# Surrogate-model predictions (not simulated directly)

Within ML-DFT-r2SCAN, Li2CdGeSeS3 (space group Cm) (at 300 K) is found to have a lattice thermal diffusivity of 2.9 mm²/s. Ag$_{3}$AuS$_{2}$ (space group Ibam) (at a temperature of 300 K) was studied in ML-DFT-r2SCAN, where its lattice thermal diffusivity equals 0.30 mm²/s. KZn2Ge2As3P6 (space group R3m, #160) (at 300 K) was studied in ML-DFT-r2SCAN, where its lattice thermal diffusivity equals 1.8 mm²/s. Ta$_{4}$Zn$_{3}$SnN$_{10}$ (space group I-42d) (at a temperature of 300 K) was studied in ML-DFT-r2SCAN, where its lattice thermal diffusivity equals 6 mm²/s. Within ML-DFT-r2SCAN, BaLaCo$_{3}$O$_{7}$ (space group Cmm2) (at a temperature of 300 K) is found to have a lattice thermal diffusivity of 1.0 mm²/s. Within ML-r²SCAN+rVV10, Ag$_{2}$BeSiSe$_{4}$ (space group P-3m1) (at a temperature of 300 K) is found to have a lattice thermal diffusivity of 0.5 mm²/s. HfZr2Ni4Bi2P2 (space group I-42m) (at 300 K) was studied in ML-DFT-r2SCAN, where its lattice thermal diffusivity equals 3.1 mm²/s. Within ML-r²SCAN+U, CaPb$_{2}$UO$_{6}$ (space group P2$_{1}$/c) (at a temperature of 300 K) is found to have a lattice thermal diffusivity of 0.7 mm²/s. Within ML-DFT-r2SCAN, ordered Sr$_{0.5}$Ca$_{0.5}$ZrO$_{3}$ (space group Pmc2$_{1}$) (at a temperature of 300 K) is found to have a lattice thermal diffusivity of 1.3 mm²/s. Cu2SiS3 (space group Cmc21) (at 300 K) was studied in ML-DFT-r2SCAN, where its lattice thermal diffusivity equals 3.0 mm²/s. RbDy$_{2}$Cl$_{7}$ (space group Pnma) (at a temperature of 300 K) was studied in ML-r²SCAN+rVV10, where its lattice thermal diffusivity equals 0.4 mm²/s. Within ML-r²SCAN+U, DyV8O12 (space group Imm2) (at 300 K) is found to have a lattice thermal diffusivity of 2.2 mm²/s. Cd2OS (space group Cmc21) (at 300 K) was studied in ML-DFT-r2SCAN, where its lattice thermal diffusivity equals 1.5 mm²/s. Within ML-DFT-r2SCAN, MgBi$_{2}$O$_{4}$ (space group Imma) (at a temperature of 300 K) is found to have a lattice thermal diffusivity of 1.4 mm²/s. Within ML-r²SCAN+rVV10, BiBr3 (space group C2/m) (at 300 K) is found to have a lattice thermal diffusivity of 0.4 mm²/s. Within ML-DFT-r2SCAN, ordered ZnSe$_{0.75}$S$_{0.25}$ (space group R3m) (at a temperature of 300 K) is found to have a lattice thermal diffusivity of 9 mm²/s. Rb$_{2}$Sr$_{3}$Cu$_{2}$As$_{2}$S$_{10}$ (space group C2/m) (at a temperature of 300 K) was studied in ML-r²SCAN+rVV10, where its lattice thermal diffusivity equals 0.39 mm²/s. Within ML-DFT-r2SCAN, Ca2Al2SiO7 (space group R-3m) (at 300 K) is found to have a lattice thermal diffusivity of 2.1 mm²/s. CuPtO$_{3}$ (space group Pmma) (at a temperature of 300 K) was studied in ML-r²SCAN+rVV10, where its lattice thermal diffusivity equals 15 mm²/s. Within ML-DFT-r2SCAN, SrLu2O4 (space group Pnma) (at 300 K) is found to have a lattice thermal diffusivity of 2.4 mm²/s. Within ML-DFT-r2SCAN, BeZnSn$_{2}$As$_{4}$ (space group I-4) (at a temperature of 300 K) is found to have a lattice thermal diffusivity of 12 mm²/s. Within ML-r²SCAN+rVV10, Ra$_{2}$SrSe$_{3}$ (space group P-3m1) (at a temperature of 300 K) is found to have a lattice thermal diffusivity of 3.6 mm²/s. RbCdNiSe$_{2}$ (space group Pcca) (at a temperature of 300 K) was studied in ML-r²SCAN+rVV10, where its lattice thermal diffusivity equals 0.6 mm²/s. OsAsS (space group P2$_{1}$/c) (at a temperature of 300 K) was studied in ML-DFT-r2SCAN, where its lattice thermal diffusivity equals 16 mm²/s.